Estimates for ideal, clean interfaces

surrogate r2SCAN+rVV10 gives HfO2(010) (Pbca) on a tetragonal SrCu2O2(100) substrate a separation work of 1.76 J m⁻².
surrogate r2SCAN+rVV10 predicts that cubic ZrMo2(111) on a cubic DyH2(111) substrate has a separation work of 2.7 J m⁻².